formula	symmetry	functional	remark	result
Na6 Nb3 O24 Sc1 Si6	P1, triclinic	ML-DD-r2SCANH with spin-orbit coupling	-	estimated band gap 6.57 eV
a-CaBiAlNbOx (Ca:Bi:Al:Nb = 67:15:10:8)	-	ML-r2SCAN+rVV10	a learned potential made the glass	gravimetric density 4.27 g/cm^3